A fitted model's guesses (not first-principles results):

Q: What does ML-r2SCAN give for Ca$_4$Zn$_3$F$_{14}$ (P$\bar{6}$2m)?
A: The static dielectric constant ε$_0$ is 12.8.